* Pt5P2 (P4/mmm, #123), (112) face: ML-RPBE adsorption energy of H by RPBE -0.30 eV
* PtSiP (Pbca), (010) surface: ML-DFT (r2SCAN) adsorption energy of H by r2SCAN -0.54 eV
* As2NbNi9 (P4/mmm), (001) surface: ML-RPBE adsorption energy of H by RPBE -0.46 eV
* ZrNbVBC (R-3m, #166), (01-15) face: ML-RPBE adsorption energy of N by RPBE -2.41 eV
* Ta2SiN (P63/mmc, #194), (0001) face: an ML model of the study of adsorption in HSE06+D4 (starting from r2SCAN's structures) adsorption energy of H by HSE06+D4 -1.12 eV
* Zr3Tl2B4 (P-3m1), (10-13) surface: ML-DFT (r2SCAN) adsorption energy of F by r2SCAN -2.38 eV
* MgNi4O5 (P63/mmc, #194), (21-30) face: an ML model of the study of adsorption in HSE06 (starting from r2SCAN's structures) adsorption energy of H by HSE06 0.12 eV
* TaWTe4 (Cm), (11-1) surface: ML-RPBE adsorption energy of O by RPBE 0.47 eV
* La2Ir3Si (R-3m, #166), (0001) face: ML-RPBE adsorption energy of N by RPBE -0.88 eV
* Pt5Rh2Pd (Immm), (110) surface: ML-DFT (r2SCAN) adsorption energy of CO by r2SCAN -2.10 eV
* Zr3V2Sn3 (P63/mcm, #193), (10-10) face: ML-DFT (r2SCAN) adsorption energy of H by r2SCAN -1.14 eV
* NaIr4F4 (I422), (100) surface: an ML model of the study of adsorption in HSE06 (starting from r2SCAN+rVV10's structures) adsorption energy of O by HSE06 2.09 eV
* Ag2SnSeS2 (Cmc21, #36), (100) face: an ML model of the study of adsorption in HSE06 (starting from r2SCAN's structures) adsorption energy of S by HSE06 1.27 eV
* Ir7PtAu8Br (Pmmn, #59), (100) face: ML-RPBE adsorption energy of N by RPBE 1.70 eV
* Ge11Bi4Se16S4 (R-3m, #166), (01-12) face: ML-RPBE adsorption energy of H by RPBE 0.06 eV
* YPd5B2 (Immm, #71), (103) face: ML-DFT (r2SCAN) adsorption energy of CH3 by r2SCAN 0.23 eV
* W4Si8N16F (P63/mmc, #194), (0001) face: ML-DFT (r2SCAN) adsorption energy of H by r2SCAN 0.26 eV
* WNi (Pm-3m), (211) surface: ML-RPBE adsorption energy of CO by RPBE -1.94 eV
* Ag2CdSnSeS3 (Pc, #7), (230) face: an ML model of the study of adsorption in HSE06 (starting from r2SCAN's structures) adsorption energy of CO by HSE06 -0.24 eV
* Mg2Au5Sn (Pbam, #55), (201) face: an ML model of the study of adsorption in HSE06+D4 (starting from r2SCAN's structures) adsorption energy of CH3 by HSE06+D4 0.75 eV
* Ni2Pt (Immm), (121) surface: ML-RPBE adsorption energy of O by RPBE 0.50 eV
* Ir4Zn3Ga (Im-3m, #229), (211) face: ML-RPBE adsorption energy of N by RPBE -0.07 eV
* ZnAlCrS4 (P3m1, #156), (11-20) face: ML-RPBE adsorption energy of H by RPBE 0.38 eV
* ThPd4Rh3 (I4/mmm, #139), (114) face: ML-DFT (r2SCAN) adsorption energy of CO by r2SCAN -2.39 eV